# Surrogate-model predictions for real and hypothetical materials (not calculations)

ML-r2SCAN+rVV10 gives hexagonal NbN(10-10) with a Mg(10-11) overlayer (remark: this method failed a lab check) a work of separation of 2.06 J/m².
ML-r2SCAN+rVV10 predicts that R-3m Y2C(0001) on F-43m ScNiBi(110) (remark: this method failed a lab check) has a work of separation of 2.11 J/m².
ML-r2SCAN+rVV10 predicts that Fm-3m KF(100) on Pca21 ZrO2(110) (remark: this method failed a lab check) has a work of separation of 0.92 J/m².
ML-r2SCAN+rVV10 predicts that Ccce AuSn4(010) on P-6m2 MoC(10-10) (remark: this method failed a lab check) has a work of separation of 1.95 J/m².
ML-r2SCAN+rVV10 predicts that CoSi(100) with a ScAlN<sub>2</sub>(110) [wurtzite (10-10)] overlayer (remark: this method failed a lab check) has a work of separation of 2.38 J/m².
ML-r2SCAN+rVV10 gives ZnGeAs<sub>2</sub>(110) with a rhombohedral MoS<sub>2</sub>(0001) overlayer, fit 2 (remark: this method failed a lab check) a work of separation of 0.26 J/m².
ML-r2SCAN+rVV10 predicts that Fm-3m Xe(110) on F-43m GaAs(110) (remark: this method failed a lab check) has a work of separation of 0.16 J/m².
ML-r2SCAN+rVV10 predicts that AlN(10-10) with a ScPt<sub>3</sub>(100) overlayer (remark: this method failed a lab check) has a work of separation of 2.79 J/m².
ML-r2SCAN+rVV10 gives Cu<sub>2</sub>O(110) with a SrZnF<sub>4</sub>(001) overlayer (remark: this method failed a lab check) a work of separation of 0.93 J/m².
ML-r2SCAN+rVV10 predicts that Fd-3m Pd13Te3(100) on Fm-3m Au(100) (remark: this method failed a lab check) has a work of separation of 2.64 J/m².
ML-r2SCAN+rVV10 gives Fm-3m CaO(100) on F-43m ZnSe(100) (remark: this method failed a lab check) a work of separation of 0.86 J/m².
ML-r2SCAN+rVV10 gives cubic ZnS(110) with a BiO<sub>2</sub>(100) overlayer, fit 2 (remark: this method failed a lab check) a work of separation of 0.52 J/m².
ML-r2SCAN+rVV10 gives Lu<sub>2</sub>WO<sub>6</sub>(100) with a RbNdS<sub>2</sub>(0001) overlayer (remark: this method failed a lab check) a work of separation of 0.70 J/m².
ML-r2SCAN+rVV10 predicts that KZnF<sub>3</sub>(100) with a TaAs<sub>2</sub>(100) overlayer (remark: this method failed a lab check) has a work of separation of 0.92 J/m².
ML-r2SCAN+rVV10 gives Fm-3m ScAs(100) on Fm-3m Au(100) (remark: this method failed a lab check) a work of separation of 1.71 J/m².
ML-r2SCAN+rVV10 gives HfW<sub>2</sub>(111) with a Rh<sub>2</sub>P(111) overlayer (remark: this method failed a lab check) a work of separation of 4.79 J/m².